Approximate values from a learned model for materials that may not exist (not first-principles results).

## CoSn6Y2 (space group Cmmm, orthorhombic), (010) face
an ML model of the study of adsorption in HSE06+D4 (starting from r2SCAN+rVV10's structures) results
ΔE_O* (HSE06+D4): -0.98 eV

## La2Cu3AuAl4 (space group P-4m2), (113) surface
an ML model of the study of adsorption in HSE06 (starting from r2SCAN's structures) results
ΔE_ads(CO) at the HSE06 level: -1.29 eV

## NaSbZr (space group P4/nmm, tetragonal), (001) face
ML-RPBE results
S adsorption energy (RPBE): -0.91 eV

## PPdRh (space group Pccn, orthorhombic), (011) face
ML-RPBE results
H adsorption energy (RPBE): -0.14 eV

## cubic Laves phase HfMo2, (110) face
ML-RPBE results
O adsorption energy (RPBE): -2.75 eV

## CoTaV (space group Imma, orthorhombic), (130) face
ML-RPBE results
O adsorption energy (RPBE): -2.52 eV

## V2CO (space group I41/amd), (001) surface
ML-RPBE results
N adsorption energy (RPBE): -0.02 eV

## Cd2GeTe4 (space group I-4, tetragonal), (100) face
an ML model of the study of adsorption in HSE06+D4 (starting from r2SCAN+rVV10's structures) results
ΔE_S* (HSE06+D4): -0.04 eV

## Au7Co6Ge4Hf2Zr (space group P-43m, cubic), (100) face
ML-RPBE results
RPBE-calculated adsorption energy E_ads for HCOO: -1.62 eV

## Ca7SnTe8 (space group Fm-3m, cubic), (100) face
an ML model of the study of adsorption in HSE06 (starting from r2SCAN's structures) results
HSE06 adsorption energy of Cl: -0.29 eV

## ZnSb (space group P63/mmc), (10-10) surface
ML-RPBE results
H adsorption energy (RPBE): 0.34 eV

## Ag4In8Sb4SeTe7 (space group Cm, monoclinic), (001) face
an ML model of the study of adsorption in HSE06+D4 (starting from r2SCAN+rVV10's structures) results
ΔE_S* (HSE06+D4): 0.21 eV

## Pt9TaTh2 (space group P4/mmm, tetragonal), (113) face
ML-RPBE results
H adsorption energy (RPBE): -0.46 eV

## Ba2PuPoO6 (space group C2/m), (001) surface
an ML model of the study of adsorption in HSE06+D4 (starting from r2SCAN's structures) results
ΔE_F* (HSE06+D4): -0.42 eV

## MoP (space group Pnma, orthorhombic), (210) face
ML-RPBE results
RPBE-calculated adsorption energy E_ads for OH: -0.57 eV

## RhRuO4 (space group Cmmm), (221) surface
ML-RPBE results
RPBE-calculated adsorption energy E_ads for OOH: 3.45 eV

## Al35Cr10Fe15La2Sr3 (space group Pm, monoclinic), (11-1) face
an ML model of the study of adsorption in HSE06 (starting from r2SCAN+rVV10's structures) results
HSE06 adsorption energy of O: -1.92 eV

## AlNiTb (space group Pnma, orthorhombic), (101) face
ML-r2SCAN results
ΔE_ads(H2O) at the r²SCAN level: -0.92 eV

## HfMo2Se8 (space group C2/c, monoclinic), (110) face
ML-RPBE results
H adsorption energy (RPBE): 0.60 eV

## BiNTh3 (space group Cmcm, orthorhombic), (010) face
ML-r2SCAN results
E_ads(N) from r2SCAN: -2.87 eV

## ScCo2Ta (space group Fm-3m), (100) surface
an ML model of the study of adsorption in HSE06+D4 (starting from r2SCAN's structures) results
ΔE_H* (HSE06+D4): -1.17 eV

## Hf2In (space group P6_3/mmc, hexagonal), (11-20) face
an ML model of the study of adsorption in HSE06+D4 (starting from r2SCAN's structures) results
ΔE_H* (HSE06+D4): -1.36 eV

## Ti7Si2P2Se3S (space group R-3m), (01-12) surface
an ML model of the study of adsorption in HSE06 (starting from r2SCAN's structures) results
HSE06 adsorption energy of H: -0.52 eV

## La3PtCu (space group C2/m), (110) surface
ML-RPBE results
S adsorption energy (RPBE): -3.22 eV

## LaNi (space group Cmcm, orthorhombic), (010) face
ML-r2SCAN results
E_ads(N) from r2SCAN: -1.43 eV

## BaGe3Na3 (space group P6_3/m, hexagonal), (0001) face
ML-RPBE results
H adsorption energy (RPBE): -0.02 eV

## AsCr15Sb2Si9 (space group P-4m2, tetragonal), (113) face
an ML model of the study of adsorption in HSE06 (starting from r2SCAN+rVV10's structures) results
HSE06 adsorption energy of O: -0.96 eV

## AuInMgPt (space group F-43m, cubic), (100) face
an ML model of the study of adsorption in HSE06 (starting from r2SCAN+rVV10's structures) results
HSE06 adsorption energy of S: -1.12 eV

## Y3Zn9Ge2 (space group Immm), (001) surface
an ML model of the study of adsorption in HSE06+D4 (starting from r2SCAN's structures) results
ΔE_S* (HSE06+D4): -2.73 eV

## AuPd2Y7 (space group Cmc2_1, orthorhombic), (110) face
an ML model of the study of adsorption in HSE06+D4 (starting from r2SCAN's structures) results
ΔE_H* (HSE06+D4): -1.22 eV

## FeHfSi (space group Pnma, orthorhombic), (100) face
ML-r2SCAN results
E_ads(O) from r2SCAN: -2.73 eV

## BiGaTa (space group Pnma, orthorhombic), (012) face
an ML model of the study of adsorption in HSE06+D4 (starting from r2SCAN's structures) results
ΔE_H* (HSE06+D4): -0.77 eV